I-42d AgGaS2(101) on Pnma YAlO3(001) by ML-r2SCAN+rVV10 (remark: this method failed a lab check) → work of separation 1.1 J/m2
GaP (110)/TiSi (210) by ML-r2SCAN+rVV10 (remark: this method failed a lab check) → work of separation 1.5 J/m2
CuAl (10-1)/LaYO3 (100), fit 2 by ML-r2SCAN+rVV10 (remark: this method failed a lab check) → work of separation 1.7 J/m2
Ta3B2 (110)/WC (10-10) by ML-r2SCAN+rVV10 (remark: this method failed a lab check) → work of separation 5.9 J/m2